Estimates for ideal, clean interfaces

ML-r2SCAN+rVV10 run on Pm-3m Sc3InN(110) on C2/m BaBiO3(111) (remark: this method failed a lab check: work of separation) finished: work of separation = 4.3 J/m²
ML-r2SCAN+rVV10 run on V3Sn (100) (Pm-3n) covered by NbN (100) (Fm-3m) finished: work of separation = 3.2 J/m²